# Output of a DFT surrogate (not calculations)

When MgZrN2 [Pnma] is calculated with ML-DFT-r2SCAN, the formation enthalpy is -1.54 eV per atom.

When amorphous Ge12Sb47Se41 (at.%) is calculated with ML-DFT-HSE06 (remark: a learned potential made the glass), the estimated bandgap without tail states is 1.44 eV.

When Sr3Ga2Al3 [P6_3/mmc, No. 194] is calculated with ML-DFT-r2SCAN, the Drude plasma energy ħΩ_p is 2.80 eV.

We ran ML-DFT-HSE06 on Na16Pt7GeH16F64 [C2/m, No. 12] and found that its optical permittivity ε_opt is 2.06.